# ML estimates

Calculations on SiO<sub>2</sub>(001) [P4<sub>1</sub>2<sub>1</sub>2] with a NaYS<sub>2</sub>(10-14) overlayer with ML-r2SCAN+rVV10 (remark: this method failed a lab check) yield a W<sub>sep</sub> of 1.35 J m-2.
With ML-r2SCAN+rVV10, we obtain for AlP(110) with a SnNb<sub>2</sub>O<sub>6</sub>(100) overlayer (remark: this method failed a lab check) a W<sub>sep</sub> of 0.51 J m-2.
Calculations on Sr<sub>3</sub>GeO(010) with a BaSb<sub>2</sub>O<sub>6</sub>(10-11) overlayer with ML-r2SCAN+rVV10 (remark: this method failed a lab check) yield a W<sub>sep</sub> of 2.01 J m-2.
With ML-r2SCAN+rVV10, we obtain for YSi(111) with a ZrSiS(001) overlayer (remark: this method failed a lab check) a W<sub>sep</sub> of 1.05 J m-2.
Calculations on P-31c Ti3O(10-10) on P41212 SiO2(001) with ML-r2SCAN+rVV10 (remark: this method failed a lab check) yield a W<sub>sep</sub> of 3.19 J m-2.
Calculations on AlWO<sub>4</sub>(20-1) with a hexagonal ZnS(10-10) [4H polytype] overlayer with ML-r2SCAN+rVV10 (remark: this method failed a lab check) yield a W<sub>sep</sub> of 0.52 J m-2.
With ML-r2SCAN+rVV10, we obtain for Tc(0001) with a RbDyS<sub>2</sub>(10-11) overlayer (remark: this method failed a lab check) a W<sub>sep</sub> of 1.25 J m-2.
With ML-r2SCAN+rVV10, we obtain for Cu<sub>2</sub>ZnSnS<sub>4</sub>(100) with a trigonal Si<sub>3</sub>N<sub>4</sub>(10-10) overlayer (remark: this method failed a lab check) a W<sub>sep</sub> of 1.58 J m-2.